Machine-learning estimates, not calculations

monoclinic HfO2, Be interstitial beside substitutional Zr on the Hf sublattice by ML-HSE06 (remark: shallow levels aren't counted) → thermodynamic charge transition level (+2/0) from the valence band 4.3 eV